Machine-learned estimates follow: all values approximate what the named method would give, and none is a calculation or measurement. Some random noise has been added.

At the ML-predicted HSE06 hybrid DFT level, the pairing energy (positive if bound) for neutral pair from neutral constituents for the ($\mathrm{Pd_{i}}$ + $\mathrm{Co_{i}}$) complex in diamond-cubic Ge (Fd$\bar{3}$m, No. 227) is 0.8 eV.
Method: ML-predicted HSE06 hybrid DFT; property: Eb (neutral pair from neutral constituents, energy cost of separating the pair); structure: the complex formed by substitutional Cr on the Ge site and substitutional Ru on the Ge site (Cr_Ge–Ru_Ge) in zinc-blende Si₀.₅Ge₀.₅ (F4̄3m, cubic, an ordered alloy); value: 0.4 eV.
Our ML-predicted HSE06 hybrid DFT estimate of the pair binding energy (neutral pair from neutral constituents, isolated defects minus complex) for the Sb(Si)–Sc(Si) complex in silicon-I is about 2.0 eV.
Note that the ML-predicted HSE06 hybrid DFT binding energy E_b for neutral defects (energy cost of separating the pair) for Ni_Si–Ni_Si in zinc-blende SiGe (compositionally ordered alloy) is 0.53 eV.
For Co at an interstitial site held at a dopant-vacancy complex of composition Zn3V in α-germanium, we find the ML-predicted HSE06 hybrid DFT interstitial binding energy (relative to the existing neutral cluster and a distant neutral interstitial, positive if bound) to be 1.59 eV.
Estimated association energy (> 0 is attractive) for neutral defects for Cl on Si's site next to interstitial W in diamond cubic Si (Fd-3m) (ML-predicted HSE06 hybrid DFT): 2.4 eV.
For silicon-I containing an extra Co atom between lattice sites attached to the vacancy-dopant cluster P4V (remark: all defects neutral), we find the ML-predicted HSE06 hybrid DFT incremental interstitial binding energy to be 3.0 eV.
The ML-predicted HSE06 hybrid DFT total cluster binding energy for a single Ge2BiV defect in Si (remark: all defects neutral) is 3.2 eV.
Note that the ML-predicted HSE06 hybrid DFT binding energy of the complex (neutral defects, energy cost of separating the pair) for the (Li$_\text{i}$–Na$_\text{Ge}$) defect complex in diamond-cubic germanium is about 1.8 eV.
Using ML-predicted HSE06 hybrid DFT, we find that the binding energy for neutral defects (energy released on pairing) for a cobalt dopant on a silicon site neighboring a manganese dopant on a silicon site in zincblende Si₀.₅Ge₀.₅ (an ordered alloy) is about 0.6 eV.
For reference, the ML-predicted HSE06 hybrid DFT interstitial-to-cluster binding energy for a single Ti interstitial held at a vacancy decorated with one B on adjacent substitutional sites in diamond-cubic Ge (remark: all defects neutral) is about 3.86 eV.
The ML-predicted HSE06 hybrid DFT data give the association energy (energy cost of separating the pair) for neutral defects for a pair made of a substitutional Te dopant and a Ta interstitial (Te_Si–Ta_i) in Si as 0.50 eV.
Evaluating the binding energy Eb (neutral pair from neutral constituents, positive = bound) for Mg on Ge's site next to interstitial Co in diamond-cubic Ge (Fd-3m) with ML-predicted HSE06 hybrid DFT gives 1.4 eV.
Based on ML-predicted HSE06 hybrid DFT, the pair binding energy (neutral pair from neutral constituents, energy cost of separating the pair) for a Ni–Mg defect pair (Ni_i–Mg_Si) in zinc-blende SiGe (#216, an ordered alloy) is estimated at 1.4 eV.
We consider the Zr_{Ge}–Cu_{i} pair in zincblende Si0.5Ge0.5 (F-43m, No. 216, alloy with ordered site occupancy), for which the ML-predicted HSE06 hybrid DFT association energy (neutral pair from neutral constituents, > 0 is attractive) is 1.31 eV.
